formula  symmetry  case  theory  remark  result
Pt3Te4 on 3C-SiC(001)  -  -  ML-r2SCAN with HSE06 band edges  this method failed a lab check  Ec − EF at the interface 0.54 eV
Mg4 O9 V2  No. 4  -  ML-r2SCAN meta-GGA  -  low-frequency dielectric constant 12.2
Bi2 Cd2 O2 S3  No. 12  (20-1) facet, from the bulk band edges  ML-r2SCAN meta-GGA  -  ionisation energy 5.48 eV
WRh3 contact on Si(111), with F segregated at the interface  -  -  ML-r2SCAN with HSE06 band edges  this method failed a lab check  Ec − EF at the interface 0.65 eV
BaZr0.5Sn0.5O3/BaTiO3 heterojunction (substrate: K0.5Ag0.5Ta0.25Nb0.75O3(001))  -  -  an ML model of a dielectric-dependent hybrid with spin–orbit coupling  this method failed a lab check  conduction band step from BaZr0.5Sn0.5O3 to BaTiO3 -2.73 eV
Li2Ac3Si2As3O17  P-1  at 300 K  ML-r2SCAN meta-GGA  -  lattice thermal conductivity without isotope scattering 2.18 W/(m K)
Sr3S2Se  P-3m1  (10-12) surface, from the bulk band edges  ML-HSE06 hybrid DFT  -  ionisation energy 5.06 eV
a-SnGeWAlOx (Sn:Ge:W:Al = 56:30:10:4)  -  -  ML-r2SCAN+rVV10  a learned potential made the glass  modulus of elasticity 93 GPa
Cs6 Nb1 Sb3  No. 11  -  ML-r2SCAN+rVV10  without LO-TO splitting  highest optical phonon frequency at Γ 219 cm-1
F-43m ZnS(110) on F-43m InP(110)  -  -  ML-r2SCAN+rVV10 with HSE06 band edges  -  valence band step from InP to ZnS -0.92 eV
Zr3As2  P4/mbm  -  ML-GGA-PBEsol  -  ρ(300 K) 60 μΩ·cm
Cr3Ga on Ge(110)  -  -  ML-r2SCAN with HSE06 band edges  this method failed a lab check  Ec − EF at the interface 0.50 eV
Al6 O12 W1  No. 148  F substituting for O  ML-HSE06 hybrid DFT  further charges may be stable  transition level ε(+1/0) measured from the VBM 3.61 eV
Rb2SbOsSe4  P31m  -  ML-r2SCAN and r2SCAN+rVV10  -  low-frequency dielectric constant 15.9
Cd2 Cu9 Ru4 Y7  No. 160  (11-20) facet  ML-r2SCAN meta-GGA  -  work function Φ 3.49 eV
Fe2 S1 Se3  No. 7  -  ML-HSE06 hybrid DFT  without LO-TO splitting  highest optical phonon frequency at Γ 394 cm-1